Every entry in this file is a machine-learned estimate of what the listed functional would return, not a calculated or measured result. Some random noise has been added.

For Sn(100) bonded to C54-type TiSi2(001) with N at an areal density of 6.0 nm^-2 in between (remark: this method has passed no lab check, and failed one on pairs that react), ML-predicted r²SCAN+rVV10 gives the relaxed separation energy per unit area as 0.9 J/m².
At the ML-predicted r2SCAN meta-GGA level, the relaxed work of separation (cost per unit area of detaching the film, with the impurity on the more favourable face) for La2SiO5(-101) coated with Re(0001), with F impurities at 1.2e15 cm⁻² at the boundary (remark: not checked against measurements) is about 1.0 J/m².
With the ML-predicted r²SCAN+rVV10 functional, the impurity-modified work of separation for La2SiO5(-101) covered first with 7.6 atoms of Ti per square nanometre and then with Rh(001) (remark: this method failed a lab check: a work of adhesion's change between two substrates) works out to 1.9 J/m².
The ML-predicted r2SCAN meta-GGA relaxed adhesion energy (work per area to split the interface, minimized over which surface keeps the impurity) for the In(101)/ScPO4(100) interface after the addition of 2.6 atoms of F per square nanometre (remark: not checked against measurements) is about 0.6 J/m².
In this work, the interfacial work of separation for an overlayer of TiN(001) on RuSi(110) with 8.4e14 atoms/cm² of Cl at the buried interface (remark: this method has passed no lab check, and failed one on pairs that react) at the ML-predicted r²SCAN+rVV10 level is 1.2 J/m².
When Tl(0001) bonded to ZrC(001) with 1.4e15 B atoms per square centimetre in between (remark: this method has passed no lab check, and failed one on pairs that react) is treated with ML-predicted r²SCAN+rVV10, the relaxed adhesion energy (work per area to split the interface, minimized over which surface keeps the impurity) is 0.88 J/m².
Evaluating the relaxed work of separation (impurity left on the energetically preferred surface) for the Sn(100)/rock salt-type TaN(110) interface after the addition of 6.1 O atoms per square nanometre (remark: not checked against measurements) with ML-predicted r2SCAN meta-GGA gives about 0.1 J/m².
Density functional theory with ML-predicted r²SCAN+rVV10 puts the separation energy per unit area (after relaxation, impurity kept on the side that minimizes the energy) for Sb(0001) in contact with PdCoO2(01-12) across an interface containing B at a dose of 8.3e14 cm^-2 (remark: this method has passed no lab check, and failed one on pairs that react) at 0.5 J/m².
Note that the ML-predicted r2SCAN meta-GGA impurity-modified work of separation for the Sb(0001)-on-RuB2(110) interface carrying 6.1 atoms of Mg per square nanometre (remark: not checked against measurements) is 1.11 J/m².
Estimated work of adhesion (energy per area to part the interface into relaxed surfaces, leaving the impurity where the energy is lower) for the interface between Pb(111) and V-terminated V2AlC(0001) containing S at 11.8 atoms per nm² (remark: not checked against measurements) (ML-predicted r2SCAN meta-GGA): 0.5 J/m².
What does ML-predicted r²SCAN+rVV10 give for the relaxed work of separation of an interface holding Cl at 1.22 monolayer coverage between Mg(0001) and TiN(001) (remark: this method has passed no lab check, and failed one on pairs that react)? about 0.7 J/m².
The relaxed work of separation that ML-predicted r2SCAN meta-GGA assigns to the Sn(100)/VN(001) stack with S at 11.9 atoms per nm² between the layers (remark: not checked against measurements) is 0.6 J/m².
Property: work of separation (relaxed separated slabs minus the joined interface, per unit area, with the impurity on its preferred side); system: an interface holding a sheet density of 1.4e15 Cl atoms per cm² between CoAl(110) and MoB2(10-14) (remark: not checked against measurements); ML-predicted r2SCAN meta-GGA value: 2.0 J/m².
Within the ML-predicted r2SCAN meta-GGA approximation, the relaxed interfacial work of separation for Cu(111) deposited over 9.6 atoms/nm² of Cl on N-terminated tungsten carbide-type TaN(0001) (remark: not checked against measurements) takes the value 0.1 J/m².
Modelling In(101) in contact with Ti5Si3(10-10) across an interface containing 13.2 B atoms per square nanometre (remark: not checked against measurements) with ML-predicted r2SCAN meta-GGA, one finds that the relaxed work of separation (cost per unit area of detaching the film, with the impurity on the more favourable face) is about 1.30 J/m².
Here the relaxed work of separation (cost per unit area of detaching the film, with the impurity on the more favourable face) for the K(110)/B-terminated Ta2B(001) boundary decorated with S at a coverage of 0.86 ML (remark: not checked against measurements) is given by ML-predicted r2SCAN meta-GGA as 0.8 J/m².
The entry for In(101) on RuSi(110) with B at a coverage of 1.09 ML between them (remark: not checked against measurements) records the ML-predicted r2SCAN meta-GGA interfacial work of separation as 1.0 J/m².
Note that the ML-predicted r²SCAN+rVV10 relaxed film-substrate work of separation for a layer of Co(0001) on a substrate of Al-terminated LiAlO2(101) with 4.8 Ti atoms per square nanometre sandwiched between them (remark: this method failed a lab check: a work of adhesion's change between two substrates) is about 2.1 J/m².
